ML-HSE06 gives the (101̄0) surface of hexagonal praseodymium hydroxide (from the bulk band edges) (remark: 4f levels left out) a VBM depth below vacuum of 6.47 eV. ML-r²SCAN+rVV10, quasi-harmonic to first order gives Be3Zn2W5 (C2) a direction-averaged linear expansion coefficient αL(300 K) computed with the r2SCAN functional of 6.6 ppm/K. ML-r2SCAN predicts that Lu₆ScIn₅O₁₈ (Cm) (at a temperature of 300 K) has a kL (no isotope scattering) of 8.6 W/mK. ML-DD-RSH-CAM with spin-orbit coupling gives TlGe₅₂Bi (R3m) an estimated energy band gap of 0.41 eV. ML-r²SCAN with HSE06 band edges gives substitutional carbon on the antimony site in Hf₂Ti₅Sb₈Pt₆Se₂ (P1̄) (remark: further charges may be stable) a transition level ε(0/+) measured from the VBM of 0.21 eV. ML-r²SCAN+rVV10 with HSE06 band edges gives Ni(111) in contact with scheelite-structured HfGeO₄(112) an electron barrier height of 2.89 eV. ML-r²SCAN with HSE06 band edges gives substitutional terbium on the zinc site in ordered Mg₀.₈Zn₀.₂O (C2/m) (remark: further charges may be stable; 4f levels left out) a transition level ε(0/+) measured from the VBM of 5.37 eV. ML-HSE06 predicts that an indium vacancy in ordered In₀.₇₅Al₀.₂₅As (P4̄3m) (remark: further charges may be stable) has a transition level ε(-/0) measured from the VBM of 0.61 eV. ML-r2SCAN gives CaPb₃F₈ (I4/mmm) an estimated energy band gap of 4.94 eV. ML-r2SCAN gives a W₃Ta gate on SiO₂ (remark: a learned potential made the glass; this method failed a lab check) a gate electrode EWF of 4.11 eV. ML-r2SCAN gives Cu₃AlTiS₄ (P2₁/m) a hole mass of 1.38 m₀. ML-r2SCAN predicts that Mg4MnTa3N8 (R-3m) has a plasma frequency ωp of 3.69 eV. ML-r2SCAN gives the (101̄2) surface of Mg₂Mo₃Si (P6₃/mmc) a surface energy of 1.94 J m⁻². ML-r²SCAN+rVV10 with HSE06 band edges predicts that monolayer Sb2Te3 on HfTe2 (remark: this method failed a lab check) has an electron barrier height of 0.36 eV. ML-r2SCAN predicts that Y₄AgHg₃ (Im3̄m) has an estimated energy band gap of 0.00 eV. ML-r²SCAN+rVV10 gives amorphous Y₃₄.₄Si₄.₇O₆₀.₉ (remark: a learned potential made the glass) a Young's modulus of 110 GPa. ML-r²SCAN+rVV10 predicts that the B₁₃C₂(011̄5) (R3̄m)/SiC₂N₄(111) (Pn3̄m) interface (remark: this method failed a lab check) has an ideal work of separation of 1.91 J m⁻². ML-r2SCAN predicts that the (0 1 0) surface of Mg₅AgIn₂ (Imm2) has an energy of adsorption of CO (r²SCAN meta-GGA) of -0.55 eV. ML-r2SCAN predicts that BSi₂ (P31m) has a direction-averaged coefficient of linear thermal expansion (CLTE) at 300 K of 3.5 ppm/K. ML-r2SCAN predicts that the (3 1 0) surface of Ta₅C₄ (I4/m) has a vacuum work function of 3.63 eV. ML-DD-r²SCANH gives GdSiO3 (P21/c) an estimated energy band gap of 6.06 eV. ML-HSE06 + SOC gives the junction between InₓAl₁₋ₓP (x = 0.75) and In₀.₈₇₅Al₀.₁₂₅As₀.₃₇₅P₀.₆₂₅, pseudomorphic on In₀.₈₁₂₅Al₀.₁₈₇₅P(001) (remark: this method failed a lab check) a conduction-band edge of In₀.₈₇₅Al₀.₁₂₅As₀.₃₇₅P₀.₆₂₅ above that of In₀.₇₅Al₀.₂₅P of -0.36 eV. ML-r²SCAN+rVV10 gives Cs₂KRhI₆ (P3̄m1) a ΔHf of -1.17 eV atom⁻¹. ML-r2SCAN predicts that the (103) surface of Fe2Si (P4/nmm) has a surface energy of 1.92 J m⁻².